Estimates for ideal, clean interfaces

compound  theory  remark  work of separation (WoS) [J m-2]
Dy(10-10)/ZrIr3(100) interface  ML-predicted r2SCAN+rVV10  -  4.7
Pt(110)/IrP3(100) interface  ML-predicted r2SCAN+rVV10  this method failed a lab check: work of separation  3.9
Ti3O(0001)/RuAl(100) interface  ML-predicted r2SCAN+rVV10  -  6.5
Fm-3m La(111) on R-3c Zr3O(0001)  ML-predicted r2SCAN+rVV10  -  2.6
Ba3MgNb2O9(10-12)/Ba2ZrO4(001) interface  ML-predicted r2SCAN+rVV10  -  0.7
Mo3Ga(100)/NbPd3(001) interface  ML-predicted r2SCAN+rVV10  -  4.6
NiSi(111)/HfH2(101) interface  ML-predicted r2SCAN+rVV10  -  3.1
LaCu2(10-10)/Ag3AsS4(010) interface  ML-predicted r2SCAN+rVV10  this method failed a lab check: work of separation  2.8
ThRh3(100)/InAs(100) interface  ML-predicted r2SCAN+rVV10  this method failed a lab check: work of separation  3.9
SrPd5(10-10)/SrMg(111) interface  ML-predicted r2SCAN+rVV10  -  3.5
BaMoO3(110)/LiC(101) interface  ML-predicted r2SCAN+rVV10  this method failed a lab check: work of separation  0.6
NiAl(110)/InP(110) interface  ML-predicted r2SCAN+rVV10  this method failed a lab check: work of separation  1.7
SrF2(111)/Ba2HfS4(110) interface  ML-predicted r2SCAN+rVV10  -  0.5
YB12(100)/RuO2(100) interface  ML-predicted r2SCAN+rVV10  -  3.7
P-6m2 MoP(10-10) on P63/mmc CuS(0001)  ML-predicted r2SCAN+rVV10  -  1.6
hexagonal Co(10-10)/BaGeO3(001) interface  ML-predicted r2SCAN+rVV10  this method failed a lab check: work of separation  0.8